Predictions of a model fitted to DFT for materials that may not exist (not first-principles results):

Task: estimate the ML-r2SCAN+rVV10 result for elpasolite Rb2NaErF6 (T = 300 K).
Answer: heat capacity at constant volume (Cv) 2.2 MJ/(m³ K)

Q: What does ML-r2SCAN give for K3Li2ScB2O7 [Pnma] (at 300 K)?
A: The heat capacity at constant volume (Cv) is 2.4 MJ/(m³ K).

Q: What does ML-r2SCAN give for Y2MgAl2B2O10 [P-1] (T = 300 K)?
A: The heat capacity at constant volume (Cv) is 2.7 MJ/(m³ K).

Q: What does ML-r2SCAN+rVV10 give for AgZnGaSe3 [Cm] (at 300 K)?
A: The heat capacity at constant volume (Cv) is 1.6 MJ/(m³ K).

Q: What does ML-r2SCAN give for Sc9CuSe15S [Cc] (T = 300 K)?
A: The heat capacity at constant volume (Cv) is 1.7 MJ/(m³ K).

Task: estimate the ML-r2SCAN+rVV10 result for ordered Sr0.5Ca0.5S [P4/nmm] (T = 300 K).
Answer: heat capacity at constant volume (Cv) 1.5 MJ/(m³ K)

Task: estimate the ML-r2SCAN+rVV10 result for Zn6Cd4Ga2Se11S [C2/m] (T = 300 K).
Answer: heat capacity at constant volume (Cv) 1.6 MJ/(m³ K)

Task: estimate the ML-r2SCAN result for In2Ge2S7 [Fd-3m] (T = 300 K).
Answer: heat capacity at constant volume (Cv) 1.8 MJ/(m³ K)

Q: What does ML-r2SCAN give for AcCu7O12 [Im-3] (T = 300 K)?
A: The heat capacity at constant volume (Cv) is 3.2 MJ/(m³ K).

Task: estimate the ML-r2SCAN+rVV10 result for GaSe4S [I-42m] (T = 300 K).
Answer: heat capacity at constant volume (Cv) 1.4 MJ/(m³ K)

Task: estimate the ML-r2SCAN result for Mg2GaAsF4 [Pmn21] (T = 300 K).
Answer: heat capacity at constant volume (Cv) 2.4 MJ/(m³ K)

Task: estimate the ML-r2SCAN result for Sm3AlO6 [R-3] (at 300 K).
Answer: heat capacity at constant volume (Cv) 2.4 MJ/(m³ K)

Q: What does ML-r2SCAN+U give for K2V2Cr2O3F9 [P21/m] (T = 300 K)?
A: The heat capacity at constant volume (Cv) is 2.6 MJ/(m³ K).

Q: What does ML-r2SCAN+U give for TaSbN4 [P21/c] (T = 300 K)?
A: The heat capacity at constant volume (Cv) is 2.4 MJ/(m³ K).

Task: estimate the ML-r2SCAN result for KAsO2(SO4) [P212121] (T = 300 K).
Answer: heat capacity at constant volume (Cv) 2.0 MJ/(m³ K)

Q: What does ML-r2SCAN give for MgGa2GeN4 [I-42m] (T = 300 K)?
A: The heat capacity at constant volume (Cv) is 2.5 MJ/(m³ K).